Approximate values: calculated results with some random noise added.

Turning to interstitial chromium diffusion in corundum Al2O3 (q=+3, unpaired electrons: 3) (remark: 1 of the search's elastic bands or relaxations gave no result, which could hide a lower path), the approximate r²SCAN upper bound on the migration barrier (in all three dimensions) amounts to about 3.47 eV.
If you need the top of the highest hop in which the guest moves for diffusion of the Mg_{Y}-V_{Y} complex in bixbyite Y2O3 (q=-4) (remark: The guest and the vacancy have formal charges of one sign, so they may repel, and be kept together only by the definition), approximate HSE gives 1.8 eV.
Next is P migration by the interstitial mechanism in HfO2 (P21/c, monoclinic, charge +5), where approximate r²SCAN puts the upper bound on the migration barrier (in all three dimensions) at about 3.54 eV.
The approximate PBE0 prediction for the metastable transition level above valence band (-1/-2) of Mg on Hf's site next to Y on Zr's site in HfZrO4 (Pc, an ordered alloy) is 1.8 eV.
Here the segregation energy from the bulk for Se for Si in plane 1 (site 2, with 2 Ti and 3 Si as neighbours) at a contact of amorphous Ti0.50Si0.50 on Si, sample 13 is given by approximate r2SCAN (Ansatz, on VASP's structure) as -1.4 eV.
Approximate r²SCAN | the B_{Al}-V_{N} associate in wurtzite AlN (remark: B_Al–v_N can rearrange into a lower defect) | transition level above valence band (0/-1) | about 4.2 eV
In the case of cubic Ir (111)/SiO2 (100) [I-42d] (remark: this method failed a lab check: work of separation), the work of separation from approximate r2SCAN+rVV10 is 2.31 J/m².
The entry for Bi in place of Ge or Si at the interface of Si0.5Ge0.5 on Ge(001) (0.78×10¹⁴ per cm²) (remark: the alloy is an ordered stand-in) records the approximate r²SCAN segregation energy (from the interior of Ge) as about 0.0 eV.
With exchange and correlation described by approximate HSE06 (Ansatz, on a learned potential's structure, mesh ang: 24), the segregation energy per defect for a Σ13(510) grain boundary in Mo with C in hole 1 and C for its tight atom is about -1.43 eV.
Q: What is the approximate HSE partition energy (inside Si0.75Ge0.25 less inside Si) for Cu as an interstitial at the interface of Si0.75Ge0.25 on Si(110) (1.19×10¹⁴ per cm²) (remark: the alloy is an ordered stand-in)? A: -0.01 eV.
Question: For the F_{O}-V_{Y} associate in bixbyite Y2O3 (remark: the host may rearrange around F_O–v_Y(+1)), what is the metastable transition level above valence band (+1/0) in approximate HSE? Answer: about 2.3 eV.
